Approximate values from a learned model for real and hypothetical materials (not simulated directly):

interface of LaAl0.75Sc0.25O3 with Sr0.5Ca0.5Hf0.25Sn0.75O3, strained to SrTiO3 (001) by an ML model of a dielectric-dependent hybrid+SOC (remark: this method failed a lab check) -> conduction band discontinuity ΔEc (positive if higher in the second layer) -0.98 eV
rhombohedral BaTiO3(11-20) deposited on cubic Laves phase HfMo2(111) by ML-r²SCAN+rVV10 (remark: this method failed a lab check) -> interfacial work of separation 2.78 J m-2
trigonal Ca2N4SiTh (P3121) by ML-r2SCAN meta-GGA -> bulk modulus B 121 GPa
amorphous Hf84Ta10Zr6 oxide by ML-r²SCAN+rVV10 (remark: a learned potential made the glass) -> mass density ρm 9.16 g/cm3
hexagonal GaLaPd (P-62m), neutral La vacancy defect, in the lanthanum-rich limit by ML-r2SCAN meta-GGA -> E_f 3.11 eV
orthorhombic CrK3O4 (Fmm2) by ML-r²SCAN+U -> shear elastic modulus 17.2 GPa
C12H12CuN10O6 (P-1) by ML-r²SCAN+rVV10 -> predicted band gap Eg 1.68 eV
triclinic BaNb2O6 (P-1), (1 1 1) surface by an ML model of the study of adsorption in HSE06+D4 (starting from r²SCAN's structures) -> OH adsorption energy (HSE06+D4) 1.96 eV
amorphous Al96Bi4 oxide by ML-r²SCAN+rVV10 (remark: a learned potential made the glass) -> formation energy -3.16 eV per atom
amorphous Cu61La35Al4 oxide by ML-r²SCAN with HSE06's shift (remark: a learned potential made the glass; this method failed a lab check) -> predicted optical band gap (Tauc) 3.69 eV
a-SiO2/a-HfO2 (oxide layer: 50% Ca + 50% Gd) by ML-r2SCAN meta-GGA (remark: a learned potential made the glass; this method failed a lab check; the HfO2 is largely crystalline) -> threshold voltage shift -0.694 V
tetragonal Ga26Ge9KNbO5 (I4mm) by ML-r2SCAN meta-GGA -> shear elastic modulus 43.6 GPa